Estimates for ideal, clean interfaces

formula	method	remark	work of interfacial separation [J/m^2]
Co₂Si(100)/NdHg(110) interface	ML-r2SCAN+rVV10	-	3.4
Cmce Ga(001) on P-3m1 Sm2O2S(01-11)	ML-r2SCAN+rVV10	this method failed a lab check: work of separation	0.7
WC(112̄0)/Au(100) interface	ML-r2SCAN+rVV10	-	3.4
Cmcm VB(010) on I41/amd WB(112)	ML-r2SCAN+rVV10	-	5.1
PdCoO₂(011̄5)/GaSb(111)A interface	ML-r2SCAN+rVV10	this method failed a lab check: work of separation	2.1
YN(100)/RbCl(100) interface	ML-r2SCAN+rVV10	-	0.3
Fe(100)/ZrSi₂(001) interface	ML-r2SCAN+rVV10	-	4.3
TmTl(110)/YAg(110) interface	ML-r2SCAN+rVV10	-	2.2